Crystal	Functional	Remark	Density [g cm⁻³]
amorphous Al56Hf44 oxynitride with 17% N	ML-r2SCAN+rVV10	a learned potential made the glass	6.54
amorphous Zr₀.₆₃Ta₀.₃₇O₂.₁₉	ML-r2SCAN+rVV10	a learned potential made the glass	6.54
amorphous Te₀.₅₂Ge₀.₂₆Se₀.₂₂	ML-r2SCAN+rVV10	a learned potential made the glass	5.06
amorphous Ta₀.₉₁Ge₀.₀₉O₂.₄₅	ML-r2SCAN+rVV10	a learned potential made the glass	7.19
amorphous Sn45Si33Ge22 oxide	ML-r2SCAN+rVV10	a learned potential made the glass	4.47
amorphous Al64In30Si6 oxynitride with 50% N	ML-r2SCAN+rVV10	a learned potential made the glass	4.40
amorphous In₀.₅₁Ga₀.₃₆Al₀.₀₉Zr₀.₀₄O₁.₅₂	ML-r2SCAN+rVV10	a learned potential made the glass	5.97
amorphous Ca₀.₅₆Si₀.₂₈Ti₀.₁₆	ML-r2SCAN meta-GGA	a learned potential made the glass	2.17
amorphous silicon boron aluminum oxynitride (B/(Si+B+Al) = 0.24, Al/(Si+B+Al) = 0.07, N/(N+O) = 0.4)	ML-r2SCAN+rVV10	a learned potential made the glass	2.48
amorphous Hf₀.₇Ti₀.₁₉Sc₀.₁₁O₁.₉₅	ML-r2SCAN+rVV10	a learned potential made the glass	8.00
amorphous Fe75Ba11La8Si6 oxide	ML-r2SCAN+rVV10	a learned potential made the glass	5.11
amorphous silicon magnesium oxynitride (Mg/(Si+Mg) = 0.07, N/(N+O) = 0.25)	ML-r2SCAN+rVV10	a learned potential made the glass	2.52
amorphous Si76Mo13P11 oxynitride with 50% N	ML-r2SCAN+rVV10	a learned potential made the glass	3.18
amorphous Ti₀.₇₅Zr₀.₂₅O₂	ML-r2SCAN+rVV10	a learned potential made the glass	4.37
amorphous As₀.₃₇Ge₀.₃₆Sb₀.₂₇	ML-r2SCAN+rVV10	a learned potential made the glass	5.47
amorphous Ba62Mg38 oxynitride with 50% N	ML-r2SCAN+rVV10	a learned potential made the glass	4.71